Estimates for ideal, clean interfaces

1. cubic MgPd (110)/tetragonal Ta<sub>2</sub>Ni (211) interface: ML-estimated r2SCAN+rVV10 separation work 3.28 J m-2